These calculated values have been blurred a little, so none is exact.

The E<sub>bind</sub> for Nb<sub>Hf</sub><sup>•</sup> + H<sub>i</sub><sup>•</sup> -> (Nb<sub>Hf</sub>-H<sub>i</sub>)<sup>••</sup> (positive means attraction) obtained with approximate PBE0 for a H–Nb defect pair (H<sub>i</sub>–Nb<sub>Hf</sub>) in monoclinic hafnia is -0.14 eV.
With exchange and correlation described by approximate PBE0, the E<sub>bind</sub> for Ge<sub>Al</sub>′ + V<sub>Al</sub>′′′ -> (Ge<sub>Al</sub>-V<sub>Al</sub>)′′′′ (positive means attraction) for a vacancy–Ge defect pair (V<sub>Al</sub>–Ge<sub>Al</sub>) in corundum (aluminum oxide) (remark: Ge_Al–v_Al(-4) may not be converged; Ge_Al–v_Al can rearrange into a lower defect; v_Al can rearrange into a lower defect) is -0.4 eV.
The short answer is that the approximate HSE06 E<sub>bind</sub> for C<sub>Si</sub><sup>×</sup> + Li<sub>i</sub>′ -> (C<sub>Si</sub>-Li<sub>i</sub>)′ (positive means attraction) for a Li–C defect pair (Li<sub>i</sub>–C<sub>Si</sub>) in α-quartz silicon dioxide (remark: C_Si–Li_i can rearrange into a lower defect; the host may rearrange around Li_i(-1)) is 1.6 eV.
Next is O on N's site next to a vacancy of Si in Si2N2O (Cmc21) (remark: O_N–v_Si can rearrange into a lower defect; v_Si(-3) may not be converged; v_Si can rearrange into a lower defect), where approximate r2SCAN puts the E<sub>bind</sub> for O<sub>N</sub><sup>•</sup> + V<sub>Si</sub>′′′ -> (O<sub>N</sub>-V<sub>Si</sub>)′′ (positive means attraction) at 3.97 eV.
System: a Cu–C defect pair (Cu<sub>i</sub>–C<sub>O</sub>) in α-aluminum oxide (R-3c) (remark: C_O–Cu_i(+8) may not be converged; C_O(+6) may not be converged; a level of C_O–Cu_i may be missing); functional: approximate HSE06; E<sub>bind</sub> for C<sub>O</sub><sup>••••••</sup> + Cu<sub>i</sub><sup>••</sup> -> (C<sub>O</sub>-Cu<sub>i</sub>)<sup>••••••••</sup> (positive means attraction): -2.88 eV.
The approximate PBE0 value of the E<sub>bind</sub> for Si<sub>Sc</sub><sup>•</sup> + Zr<sub>Sc</sub><sup>×</sup> -> (Si<sub>Sc</sub>-Zr<sub>Sc</sub>)<sup>•</sup> (positive means attraction) for a Zr–Si defect pair (Zr<sub>Sc</sub>–Si<sub>Sc</sub>) in C-type scandia is 0.31 eV.
In the case of an O–As defect pair (O<sub>N</sub>–As<sub>N</sub>) in gallium(III) nitride, the E<sub>bind</sub> for E<sub>F</sub> at the CBM (positive means attraction) from approximate HSE06 is 0.6 eV.
This section concerns a Zr–Ca defect pair (Zr<sub>Al</sub>–Ca<sub>Al</sub>) in aluminum nitride, whose E<sub>bind</sub> for Ca<sub>Al</sub>′ + Zr<sub>Al</sub><sup>•</sup> -> (Ca<sub>Al</sub>-Zr<sub>Al</sub>)<sup>×</sup> (positive means attraction) in approximate PBE0 is 0.54 eV.
With exchange and correlation described by approximate r2SCAN, the E<sub>bind</sub> for Al<sub>Ga</sub><sup>×</sup> + In<sub>Ga</sub><sup>×</sup> -> (Al<sub>Ga</sub>-In<sub>Ga</sub>)<sup>×</sup> (positive means attraction) for an In–Al defect pair (In<sub>Ga</sub>–Al<sub>Ga</sub>) in gallium(III) nitride is about -0.28 eV.
For a system consisting of a Zn–Si defect pair (Zn<sub>Al</sub>–Si<sub>Al</sub>) in aluminum nitride, the approximate HSE06 E<sub>bind</sub> for E<sub>F</sub> at the CBM (positive means attraction) is about 0.85 eV.
Q: What is the approximate HSE06 E<sub>bind</sub> for W<sub>Hf</sub><sup>••</sup> + O<sub>i</sub>′′ -> (W<sub>Hf</sub>-O<sub>i</sub>)<sup>×</sup> (positive means attraction) for W on Hf's site next to interstitial O in monoclinic HfO2 (P21/c)? A: 1.03 eV.
Using approximate HSE06, we find that the E<sub>bind</sub> for E<sub>F</sub> at midgap (positive means attraction) for P on C's site next to interstitial H in 4H-SiC (P63mc) is about 0.8 eV.
Checked the approximate HSE06 E<sub>bind</sub> for E<sub>F</sub> at midgap (positive means attraction) for a F–F defect pair (F<sub>O</sub>–F<sub>O</sub>) in α-quartz silicon dioxide and got about 0.34 eV.
This section concerns a vacancy–Ta defect pair (V<sub>Hf</sub>–Ta<sub>Hf</sub>) in ordered Hf<sub>0.5</sub>Zr<sub>0.5</sub>O<sub>2</sub> (Pc, ordered alloy) (remark: Ta_Hf–v_Hf(-5) may not be converged; v_Hf can rearrange into a lower defect), whose E<sub>bind</sub> for Ta<sub>Hf</sub>′ + V<sub>Hf</sub>′′′′ -> (Ta<sub>Hf</sub>-V<sub>Hf</sub>)′′′′′ (positive means attraction) in approximate PBE0 is -0.01 eV.
